an ML model of a dielectric-dependent hybrid + SOC gives the junction between PbTiO3 and YGaO3 grown on NaTa0.25Nb0.75O3(001) (remark: this method failed a lab check) an electron barrier from the first layer into the second of 2.30 eV.